According to ML-HSE06, KLuMnWO₆ (space group P2₁) has an estimated bandgap of 3.44 eV.
According to ML-HSE06, SrTlSbPb3O8 (space group Cmmm) has an estimated bandgap of 2.18 eV.
At the ML-HSE06 level, Mg₆Ti₂In₅Si₂Ge (space group C2) shows an estimated bandgap of 0.00 eV.
At the ML-HSE06+D3 level, NaTlTe (space group P4/nmm) shows an estimated bandgap of 1.33 eV.
According to ML-HSE06, ordered OsSb₀.₅P₃.₅ (space group P1) has an estimated bandgap of 0.94 eV.
According to ML-HSE06, Rb₂CoTeBr₄Cl₄ (space group Cm) has an estimated bandgap of 2.44 eV.
At the ML-HSE06 level, RuNbO₄ (space group Cmmm) shows an estimated bandgap of 0.28 eV.
At the ML-HSE06 level, NaCuInAlTe₄ (space group I4̄) shows an estimated bandgap of 1.78 eV.
At the ML-HSE06 level, SrHf2O5 (space group Cmc21) shows an estimated bandgap of 5.80 eV.
According to ML-HSE06, Y₃Sc₆Co₅Ag₁₈As₃ (space group P4/mmm) has an estimated bandgap of 0.00 eV.
According to ML-HSE06, Sr₃Nb₃₂SbO₅₆ (space group Pm) has an estimated bandgap of 0.40 eV.
At the ML-HSE06 level, Cs2GeB4S9 (space group C2) shows an estimated bandgap of 3.28 eV.
At the ML-HSE06 level, Ti₅MoN₆ (space group C2/m) shows an estimated bandgap of 0.00 eV.
At the ML-HSE06 with spin-orbit coupling level, Al5As3P2S20 (space group P-42c) shows an estimated bandgap of 3.35 eV.
At the ML-HSE06 level, BaZn₃O₄ (space group I4̄2m) shows an estimated bandgap of 2.70 eV.
According to ML-HSE06, MgTi₂Sn₂O₇ (space group C2/c) has an estimated bandgap of 3.53 eV.
According to ML-HSEsol, RbLiCl₃ (space group Fm3̄m) has an estimated bandgap of 1.03 eV.
According to ML-HSE06, CoHf₂O₄ (space group P6₃/mmc) has an estimated bandgap of 0.04 eV.
At the ML-HSE06 level, PaHTeS (space group R3m) shows an estimated bandgap of 1.70 eV.
According to ML-HSEsol, PbIr16Be7Ge7SnTe32 (space group P1) has an estimated bandgap of 0.56 eV.
According to ML-HSE06, Mg3Ta6O11 (space group P-3m1) has an estimated bandgap of 1.29 eV.
According to ML-HSE06, V₉B₃Se₁₁ (space group R3̄m) has an estimated bandgap of 0.14 eV.
At the ML-HSE06 level, Sr2YbRuO6 (space group P21/c) shows an estimated bandgap of 2.80 eV.
At the ML-HSE06 level, Tl₃Cd₂MnF₉ (space group P3̄m1) shows an estimated bandgap of 3.74 eV.
According to ML-HSE06, Ba₂HgTe₃ (space group Pnma) has an estimated bandgap of 1.57 eV.
At the ML-HSE06 level, C₂₀H₁₄N₄O₄ (space group P1̄) shows an estimated bandgap of 2.91 eV.
According to ML-HSE06, C12H13NS8 (space group P-1) has an estimated bandgap of 1.89 eV.
At the ML-HSE06 level, RbTl₂VCl₅ (space group Immm) shows an estimated bandgap of 3.39 eV.
At the ML-GW (G0W0 from r2SCAN) level, Ca₈In₁₂O₂₅(O₂) (space group R3m) shows an estimated bandgap of 3.32 eV.
At the ML model of an optimally tuned hybrid with spin-orbit coupling level, Rb₄Ni₃Ag₂Ge₃Te₁₂ (space group R3m) shows an estimated bandgap of 1.13 eV.
At the ML-HSE06 level, CoRu₂B₂ (space group P4/mbm) shows an estimated bandgap of 0.00 eV.
At the ML-HSE06 level, KCuBr₃ (space group P2₁/c) shows an estimated bandgap of 1.99 eV.